Rough figures, taken from calculations and perturbed at random

formula	symmetry	system	theory	remark	result
diamond cubic Si	Fd-3m	Sn–C complex (Sn<sub>Si</sub>–C<sub>i</sub>)	approximate hybrid DFT (HSE06)	-	E(+/0) - E<sub>VBM</sub> 0.36 eV
ferroelectric orthorhombic HfO<sub>2</sub>	-	La–La complex (La<sub>Hf</sub>–La<sub>Hf</sub>)	approximate hybrid DFT (HSE06)	-	association energy (positive = bound) for E<sub>F</sub> = E<sub>v</sub> + E<sub>g</sub>/2 0.05 eV
monoclinic O<sub>2</sub>Zr	-	F–La complex (F<sub>O</sub>–La<sub>Zr</sub>)	approximate hybrid DFT (HSE06)	the host may rearrange around F_O–La_Zr(+2); the host may rearrange around La_Zr(+2)	association energy (positive = bound) for Fermi level at the host's own trapped hole's level -0.06 eV
zircon-type HfO<sub>4</sub>Si	-	F–Ti complex (F<sub>O</sub>–Ti<sub>Hf</sub>)	approximate hybrid DFT (HSE06)	-	association energy (positive = bound) for (F<sub>O</sub>–Ti<sub>Hf</sub>)<sup>-</sup> formed from F<sub>O</sub><sup>0</sup> + Ti<sub>Hf</sub><sup>-</sup> 1.35 eV